Surrogate-model predictions

estimated r2SCAN meta-GGA gives vacancy-mediated zinc diffusion on the zirconium sublattice in tetragonal ZrO2 (space group P42/nmc, tetragonal) (-6 charge state) a migration barrier of 2.56 eV.

ML-HSE06 hybrid DFT predicts that vacancy-mediated selenium diffusion on the nitrogen sublattice in orthorhombic Si2N2O (space group Cmc21, orthorhombic) (+2 charge state) has a migration barrier of 4.72 eV.

ML-estimated HSE06 hybrid DFT predicts that Au migration by the interstitial mechanism in TiO2 (space group P42/mnm) (rutile, charge +2) has a migration barrier of 0.76 eV.

surrogate HSE06 hybrid DFT predicts that vacancy-mediated yttrium diffusion on the hafnium sublattice in polar orthorhombic HfO2 (space group Pca21, orthorhombic) (-5 charge state) has a migration barrier of 2.9 eV.